Properties predicted by machine learning for real and hypothetical materials:

## Al₈Si (I4/mmm)
ML-revTPSS results
ΔHf: 0.05 eV/atom

## AlScBaGeO₆(2 1 0) surface (F4̄3m)
ML-r²SCAN results
γ_surf: 1.02 J m-2